Approximate values: calculated results with some random noise added.

The short answer is that the approximate PBE0 binding energy of the complex for Al_Zn¹⁺ + S_O⁰ → (Al_Zn–S_O)¹⁺ (energy cost of separating the pair) for a defect pair of Al at the Zn position and S at the O position in wurtzite zinc oxide (P6₃mc) is -0.97 eV.
For a defect pair of Mg at the Ga position and P at the N position in wurtzite gallium nitride (remark: Mg_Ga–P_N can rearrange into a lower defect), the lowest total energy found for defects 3.74 Å apart minus that of the nearest pair in the -1 charge state expected from approximate r²SCAN is about -0.4 eV.
Property: valence band offset ΔEv (positive if lower in GeBi₂Te₄); system: GeBi₂Te₄/SnS bilayer (remark: this method failed a lab check: barrier for holes); approximate r2SCAN+rVV10 with HSE06 band edges value: -0.2 eV.
Approximate HSE migration energy (Em) parallel to [1 1̄ 1] for diffusion of interstitial Cl in garnet YAG (Ia3̄d, q = -1) (remark: In r2SCAN a form with the displaced host atom further from the guest, or the host further rearranged, lies up to 0.7 eV below the lowest compact form): 0.7 eV.
The value we adopt for the approximate r2SCAN+rVV10 with HSE06 band edges valence band offset ΔEv (positive if lower in Mo₀.₇₅W₀.₂₅S₂) of Mo₀.₇₅W₀.₂₅S₂/MoS₂ bilayer (remark: this method failed a lab check: barrier for holes) is 0.1 eV.
Approximate r²SCAN predicts the work of separation W_sep without relaxation for the interface between largely disordered Zr₃Ni and HfO₂, interfacial oxygen 2 nm⁻² (remark: a learned potential made the glass) to be 3.89 J m-2.
At the approximate r²SCAN level, the double acceptor level (1-/2-) above Ev for a defect pair of Ge on a lattice site and Zn on a lattice site in silicon-I is 0.69 eV.
For the antimony impurity occupying silicon site 2 in plane 2, surrounded by 4 Si, at an amorphous Ti₀.₃₃Si₀.₆₇ contact on silicon (sample 4), we find the approximate HSE06 + spin-orbit coupling electron injection barrier shift to be -0.2 eV.
In the approximate HSE description of Si on Zr's site next to a vacancy of Zr in monoclinic ZrO2 (P21/c), the metastable double acceptor level (1-/2-) above Ev is 2.09 eV.
The approximate HSE prediction for the donor level (1+/0) above Ev of a defect pair of Sc at the Si position and O at an interstitial site in 4H-silicon carbide (P6₃mc) is 0.18 eV.
Entry for an amorphous Ti₀.₅₀Si₀.₅₀ contact on Si (sample 18) with C in place of the Si atom at site 12 in the film (adjacent to 8 Ti and 1 Si): approximate r2SCAN (Ansatz, on VASP's structure, k points: 3) electron injection barrier shift = 0.17 eV.
Note on InAlAs (In content 87.5%)/InGaAs (In content 62.5%) on InP(001): conduction band offset ΔEc (positive if lower in In₀.₈₇₅Al₀.₁₂₅As) with approximate HSE06 + spin-orbit coupling is 0.1 eV.
The approximate r²SCAN result for the E_mig for 3D diffusion of diffusion of interstitial Ru in zinc-blende gallium phosphide (F4̄3m, q = +2) (remark: At the highest saddle the closed shell isn't the lowest electronic state; If the spin changes on the way, to 2 unpaired electrons, the barrier in r2SCAN in the smaller cell could be as low as 1.57 eV) is 1.71 eV.
